{"formula": "Li₃Mn₂US₆", "sg": "#12", "xc": "ML-HSE06", "electronic permittivity": 6.26}
{"formula": "RaGaAtO₆", "sg": "#149", "xc": "ML-HSE06", "electronic permittivity": 3.55}
{"formula": "BiAuO₂", "sg": "#11", "xc": "ML-r²SCAN", "electronic permittivity by r2SCAN": 6.78}
{"formula": "Ge₂MoO₆", "sg": "#15", "xc": "ML-HSE06", "electronic permittivity": 3.73}
{"formula": "RbPr₂SbO₆", "sg": "#14", "xc": "ML-HSE06", "electronic permittivity": 3.50}
{"formula": "GeSeS", "sg": "#65", "xc": "ML-r²SCAN and r²SCAN+rVV10", "electronic permittivity": 5.70}
{"formula": "BaAg₂SiTeSe₃", "sg": "#1", "xc": "ML-HSE06", "electronic permittivity": 6.64}
{"formula": "HfP₂S₆", "sg": "#43", "xc": "ML-r²SCAN", "electronic permittivity": 4.70}